Machine-learning estimates, not calculations

crystal  symmetry  system  functional  remark  result
beta-Si3N4  P63/m  nearest-neighbor pair of an O atom at an interstitial site and substitutional Cd on the Si sublattice  ML-estimated HSE06  -  reaction energy gain for Cd_Si(-2) + O_i(-2) → Cd_Si–O_i(-4) -1.27 eV
hexagonal La2O3  -  complex of a Sn_La substitution and interstitial Cl  estimated HSE06  shallow levels aren't counted  E_C − ε(0/-2) 1.52 eV
GeO2  -  Nb atom at an interstitial site carrying total charge +1, α-quartz  ML-r2SCAN  -  long-range migration barrier 1.55 eV
α-quartz SiO2  -  one Fe atom in place of a host Si atom in the first coordination shell of Y occupying one Si site  surrogate HSE06  -  binding energy of the -1 complex 0.63 eV
diamond cubic Si  Fd-3m  nearest-neighbor pair of a Li atom at an interstitial site and N replacing a Si atom  ML-predicted HSE06  -  pair binding energy at total charge +1 0.31 eV
β-Ga2O3  -  nearest-neighbor pair of the gallium vacancy and antimony on the gallium site  ML-HSE06  -  complex binding energy, Sb_Ga(+2) + v_Ga(0) → Sb_Ga–v_Ga(+2) 0.84 eV
rutile SnO2  -  Mg substituting for Sn and one Fe atom in place of a host Sn atom on neighbouring sites  ML-HSE06  -  pair binding energy (Fe_Sn(+1) + Mg_Sn(-1) → Fe_Sn–Mg_Sn(0)) 1.23 eV
bixbyite In2O3  Ia-3  single Re atom replacing In and S at a site normally held by O on neighbouring sites  surrogate HSE06  -  binding energy (attraction positive) for Re_In(+4) + S_O(0) → Re_In–S_O(+4) -0.01 eV
monoclinic ZrO2  -  Sc occupying one Zr site immediately neighbouring the Zn_Zr substitutional defect  ML-estimated HSE06  shallow levels aren't counted  E(0/-1) − E_VBM 0.98 eV
zinc-blende GaP  -  complex of zirconium replacing a gallium atom and a vacancy on the gallium site  ML-estimated HSE06  -  charge-neutral pair binding energy 2.05 eV
wurtzite GaN  -  O on N's site next to interstitial Cu  estimated HSE06  -  binding energy of the 0 complex 1.09 eV
cubic InP  F-43m  nearest-neighbour pair of the Se_P substitutional defect and Li on the In sublattice  ML-estimated HSE06  -  charge-neutral pair binding energy 1.97 eV
bixbyite Y2O3  -  Zn substituting for Y adjacent to La on the Y sublattice  ML-predicted HSE06  shallow levels aren't counted  ε(0/-1) above the valence band maximum 1.12 eV
HfZrO4  Pc  Ta on the Hf sublattice next to a single Ca atom replacing Hf, an ordered alloy  ML-predicted HSE06  -  binding energy (positive if they attract) (Ca_Hf(-2) + Ta_Hf(+1) → Ca_Hf–Ta_Hf(-1)) 0.42 eV
α-Al2O3  -  Y on Al's site next to interstitial Be  surrogate HSE06  shallow levels aren't counted  transition level above valence band (-1/-2) 8.07 eV
AlAs  F-43m  interstitial Ge atom in the +2 charge state, zinc-blende  estimated r2SCAN  -  hopping barrier for long-range diffusion 1.32 eV